# Estimates from a network trained on simulations for known or invented materials

We ran ML-r2SCAN+rVV10 with HSE06 band edges on 1L antimonene contacted by Zn(10-10) (remark: this method failed a lab check) and found that its electron Schottky barrier is 0.8 eV.
We ran ML-HSE06+SOC on InP/In0.5Al0.5As on InAs(001) (remark: this method failed a lab check) and found that its conduction band offset (In0.5Al0.5As relative to InP) is 0.2 eV.
We ran ML-r2SCAN+rVV10 on the (101) surface plane of BiSBr (space group #62) and found that its VBM depth below vacuum is 6.7 eV.
We ran ML-r2SCAN on a-Zr0.56Ba0.24Si0.12Hf0.08O1.76 (remark: a learned potential made the glass) and found that its εs is 17.
When Ca2Cu3Si5 (space group P4mm) is calculated with ML-PBEsol, the shear modulus G is 51 GPa.
When the Al2O3–BaSi interface is calculated with ML-r2SCAN (remark: a learned potential made the glass; this method failed a lab check), the effective work function (EWF) is 3.3 eV.
We ran ML-r2SCAN+rVV10 on amorphous Ge31Sb22Te47 (remark: a learned potential made the glass) and found that its mass per unit volume is 5.7 g/cc.
When the (101) surface of Ba2Cu3Ge5 (space group Ibam) is calculated with ML-RPBE, the H adsorption energy (RPBE) is -0.2 eV.
We ran ML-r2SCAN on Mg6In5Al (space group #71) and found that its free-carrier plasma frequency is 8.7 eV.
When a monoclinic HfO2(111)/ZrCoBi(110) junction is calculated with ML-r2SCAN+rVV10 with HSE06 band edges, the valence band offset (HfO2 relative to ZrCoBi) is -3.5 eV.
When the junction between YInO3 and BiScO3 on KTaO3(001) is calculated with an ML model of a dielectric-dependent hybrid+SOC (remark: this method failed a lab check), the conduction band offset (BiScO3 relative to YInO3) is -0.6 eV.
When a dilute Sn solute in C (space group P63/mmc) is calculated with ML-r2SCAN+rVV10, the solution energy E_sol (elemental solute reference) is 7.3 eV.